Estimated by a model fitted to DFT

Within ML-r2SCAN, As migration by the interstitial mechanism in ZnTe (F-43m) (zinc-blende, charge +3) is found to have a migration barrier of 1.23 eV. Within ML-estimated HSE06, a defect pair of Li replacing Ti and F replacing O in rutile O2Ti (P42/mnm) is found to have a complex binding energy (Fermi level in the middle of the gap, positive means attraction) of 0.32 eV. A defect pair of Na in an interstitial position and Zn replacing Si in hafnon (HfO4Si) was studied in ML-estimated HSE06 (remark: shallow levels aren't counted), where its double donor level (2+/+) above E_v equals 0.13 eV. A defect pair of a vacant In site and Ni replacing Ga in CuAu-type As2GaIn (ordered alloy structure) was studied in ML-predicted HSE06 (remark: shallow levels aren't counted), where its acceptor level (0/-) above E_v equals 0.27 eV. A defect pair of Ni replacing Si and Al replacing Si in 4H-CSi was studied in ML-HSE06, where its complex binding energy (Fermi level at the valence band maximum, positive means attraction) equals 0.37 eV. A defect pair of N replacing P and K replacing Ga in zinc-blende GaP was studied in ML-estimated HSE06, where its complex binding energy (K_Ga^{2-} + N_P^{0} ⇌ (K_Ga–N_P)^{2-}, positive means attraction) equals 0.98 eV. Within ML-estimated r2SCAN, interstitial Co (Co_i) diffusion in monoclinic O2Zr (P21/c) (2+ charge state) is found to have a migration barrier of 3.16 eV. B on Zr's site next to W on Hf's site in HfZrO4 (Pc) (an ordered alloy) was studied in estimated HSE06 (remark: shallow levels aren't counted), where its donor level (+/0) above E_v equals 3.43 eV. Diffusion of the Cl_N-Va_N complex in wurtzite AlN (P63mc) (3+ charge state) was studied in estimated HSE06, where its migration barrier equals 4.63 eV. A defect pair of Ni in an interstitial position and Ti replacing Y in cubic O3Y2 (Ia-3) was studied in ML-estimated HSE06 (remark: shallow levels aren't counted), where its triple donor level (3+/2+) below E_c equals 3.93 eV. Within ML-HSE06, a defect pair of the O self-interstitial and Ni in an interstitial position in monoclinic HfO2 (P21/c) is found to have a complex binding energy (Ni_i^{+} + O_i^{0} ⇌ (Ni_i–O_i)^{+}, positive means attraction) of 0.76 eV. Within ML-estimated HSE06, Zr on Ga's site next to interstitial vanadium (V, which isn't a vacancy) in beta-Ga2O3 (C2/m) (remark: shallow levels aren't counted) is found to have a transition level (4+/3+) above E_v of 1.59 eV. A defect pair of N in an interstitial position and Ba replacing Mo in 2H-MoS2 (P63/mmc) was studied in ML-HSE06, where its complex binding energy (Ba_Mo^{-} + N_i^{+} ⇌ (Ba_Mo–N_i)^{0}, positive means attraction) equals 1.24 eV. Within ML-predicted HSE06, Ca on La's site next to Zn on La's site in rhombohedral LaAlO3 (R-3c) is found to have a complex binding energy (Ca_La^{-} + Zn_La^{-} ⇌ (Ca_La–Zn_La)^{2-}, positive means attraction) of -0.01 eV. A defect pair of S replacing O and P replacing Ge in hexagonal GeO2 was studied in ML-HSE06 (remark: shallow levels aren't counted), where its transition level (3+/+) above E_v equals 0.73 eV. Within ML-HSE06, interstitial B (B_i) diffusion in wurtzite GaN (P63mc) (1- charge state) is found to have a migration barrier of 1.77 eV. Within ML-predicted r2SCAN, interstitial Sn (Sn_i) diffusion in orthorhombic F3Y (Pnma) (neutral charge state) is found to have a migration barrier of 0.66 eV. Interstitial Pt (Pt_i) diffusion in fluorite-type CaF2 (Fm-3m) (neutral charge state) was studied in estimated r2SCAN, where its migration barrier equals 1 eV. A defect pair of Cl replacing O and C replacing Mg in rock-salt MgO was studied in ML-estimated HSE06, where its complex binding energy (C_Mg^{0} + Cl_O^{+} ⇌ (C_Mg–Cl_O)^{+}, positive means attraction) equals 1.26 eV. Within ML-estimated HSE06, Al on Si's site next to Au on Si's site in diamond cubic Si (Fd-3m) is found to have a complex binding energy (Al_Si^{-} + Au_Si^{0} ⇌ (Al_Si–Au_Si)^{-}, positive means attraction) of 0.71 eV. Within surrogate HSE06, a defect pair of As replacing S and Ag replacing Zn in sphalerite (SZn) (remark: shallow levels aren't counted) is found to have a donor level (+/0) above E_v of 0.31 eV. A defect pair of Zn replacing B and C replacing B in hexagonal BN was studied in estimated HSE06 (remark: shallow levels aren't counted), where its acceptor level (0/-) above E_v equals 4.86 eV. A defect pair of Mo replacing In and Mo replacing In in bixbyite In2O3 was studied in estimated HSE06, where its complex binding energy (Mo_In^{+} + Mo_In^{2+} ⇌ (Mo_In–Mo_In)^{3+}, positive means attraction) equals -0.38 eV. Within ML-estimated HSE06, interstitial Ni (Ni_i) diffusion in zinc-blende AsB (F-43m) (1+ charge state) is found to have a migration barrier of 1.13 eV.